Neural-network predictions for real and hypothetical materials (not calculations)

crystal; symmetry; case; functional; surface energy per unit area [J/m^2]
AuSbS3; P21/c; (11-2) surface; ML-r²SCAN; 0.1